Compound; Theory; Result
Pnnm indium monosulfide (010)/I-42d cadmium germanium arsenide (101) interface; ML-r2SCAN+rVV10 with HSE06 band edges; Ev(InS) - Ev(CdGeAs2) -0.88 eV
P-4m2 CdZnTe2 (100) [zincblende (110)]/P-43m copper niobium sulfide (110) interface; ML-r2SCAN+rVV10 with HSE06 band edges; Ev(CdZnTe2) - Ev(Cu3NbS4) 0.54 eV
Fddd BaAu2P4 (001)/P3121 aluminum arsenate (0001) interface; ML-r2SCAN+rVV10 with HSE06 band edges; Ev(BaAu2P4) - Ev(AlAsO4) 4.42 eV
Fm-3m potassium iodide (110)/F-43m gallium nitride (110) interface; ML-r2SCAN+rVV10 with HSE06 band edges; Ev(KI) - Ev(GaN) -0.52 eV
P-3m1 SrMg2As2(0001) on R-3 CaSnO3(10-14); ML-r2SCAN+rVV10 with HSE06 band edges; Ev(SrMg2As2) - Ev(CaSnO3) 3.42 eV
R-3m sodium lutetium sulfide (0001)/R-3m SnSb2Te4 (0001) interface; ML-r2SCAN+rVV10 with HSE06 band edges; Ev(NaLuS2) - Ev(SnSb2Te4) 0.07 eV
P63mc InN(0001)A on Pnma BaCO3(001); ML-r2SCAN+rVV10 with HSE06 band edges; Ev(InN) - Ev(BaCO3) 2.22 eV
Pm-3m barium zirconate (110)/Pmn21 Ag3PSe4 (110) interface; ML-r2SCAN+rVV10 with HSE06 band edges; Ev(BaZrO3) - Ev(Ag3PSe4) -1.67 eV
P-3m1 calcium iodide (0001)/C2/m HgCdO2 (100) interface; ML-r2SCAN+rVV10 with HSE06 band edges; Ev(CaI2) - Ev(HgCdO2) -0.57 eV
P-3m1 MgO2H2(0001) on P63/mmc WS2(0001), fit 2; ML-r2SCAN+rVV10 with HSE06 band edges; Ev(MgO2H2) - Ev(WS2) -0.36 eV
Fm-3m strontium oxide (100)/Pnma lanthanum borate (101) interface; ML-r2SCAN+rVV10 with HSE06 band edges; Ev(SrO) - Ev(LaBO3) 1.29 eV
F-43m zinc sulfide (110)/P4mm lead titanate (210) interface; ML-r2SCAN+rVV10 with HSE06 band edges; Ev(ZnS) - Ev(PbTiO3) 0.29 eV
C2/m indium disilicate (010)/Fmmm Cs2P3 (100) interface; ML-r2SCAN+rVV10 with HSE06 band edges; Ev(In2Si2O7) - Ev(Cs2P3) -3.69 eV
I-43d Sc4C3 (100)/Pnma antimony selenide (100) interface; ML-r2SCAN+rVV10 with HSE06 band edges; Ev(Sc4C3) - Ev(Sb2Se3) 1.01 eV
P-3m1 MgO2H2 (0001)/F-43m cadmium sulfide (110) interface; ML-r2SCAN+rVV10 with HSE06 band edges; Ev(MgO2H2) - Ev(CdS) 0.54 eV
I4/mcm cesium azide (110)/Fd-3m carbon (100) interface; ML-r2SCAN+rVV10 with HSE06 band edges; Ev(CsN3) - Ev(C) 0.79 eV
P63mc lead iodide (0001) [4H polytype]/P63mc indium nitride (10-10) interface; ML-r2SCAN+rVV10 with HSE06 band edges; Ev(PbI2) - Ev(InN) -1.08 eV
P63/mmc tungsten disulfide (0001)/P-43m copper tantalum sulfide (100) interface; ML-r2SCAN+rVV10 with HSE06 band edges; Ev(WS2) - Ev(Cu3TaS4) -0.08 eV
Fdd2 Ba3P4 (110)/Pm-3m strontium titanate (110) interface, lattice match 3; ML-r2SCAN+rVV10 with HSE06 band edges; Ev(Ba3P4) - Ev(SrTiO3) 2.84 eV
P-1 HZO (001) [baddeleyite (001)]/P63/mmc molybdenum disulfide (0001) interface; ML-r2SCAN+rVV10 with HSE06 band edges; Ev(HfZrO4) - Ev(MoS2) -2.37 eV
F-43m cadmium sulfide (110)/Ibam silicon disulfide (100) interface; ML-r2SCAN+rVV10 with HSE06 band edges; Ev(CdS) - Ev(SiS2) 0.55 eV
P63mc PbI2(0001) [4H polytype] on Fd-3m Si(110), fit 2; ML-r2SCAN+rVV10 with HSE06 band edges; Ev(PbI2) - Ev(Si) -1.32 eV
R-3c aluminum fluoride (11-20)/Pnma YCuS2 (001) interface; ML-r2SCAN+rVV10 with HSE06 band edges; Ev(AlF3) - Ev(YCuS2) -6.22 eV
P42/mcm silver hexafluorotantalate (001)/P21/c zirconia (11-1) interface; ML-r2SCAN+rVV10 with HSE06 band edges; Ev(AgTaF6) - Ev(ZrO2) -0.82 eV